Rough figures, taken from calculations and perturbed at random

{"formula": "monoclinic hafnium oxide", "sg": "P21/c", "case": "Ca_Hf-N_O pair", "xc": "approximate hybrid DFT (HSE06)", "remark": "the host may rearrange around Ca_Hf–N_O(+4); Ca_Hf–N_O(+4) may not be converged; the host may rearrange around Ca_Hf(0)", "E_bind for Ca_Hf^{0} + N_O^{4+} ⇌ (Ca_Hf–N_O)^{4+} (positive if bound) [eV]": 1.86}
{"formula": "Si (silicon)", "case": "Au_Si-Na_i pair", "xc": "approximate hybrid DFT (HSE06)", "E_bind for Au_Si^{0} + Na_i^{+} ⇌ (Au_Si–Na_i)^{+} (positive if bound) [eV]": 0.38}
{"formula": "alpha-alumina", "sg": "R-3c", "case": "C_Al-La_Al pair", "xc": "approximate hybrid DFT (HSE06)", "remark": "C_Al–La_Al(-3) has rearranged away from the named sites; the host may rearrange around C_Al(-3)", "E_bind for C_Al^{3-} + La_Al^{0} ⇌ (C_Al–La_Al)^{3-} (positive if bound) [eV]": 0.76}
{"formula": "beta-gallium oxide", "case": "F_O-Zn_Ga pair", "xc": "approximate hybrid DFT (HSE06)", "E_bind for F_O^{+} + Zn_Ga^{-} ⇌ (F_O–Zn_Ga)^{0} (positive if bound) [eV]": 1.17}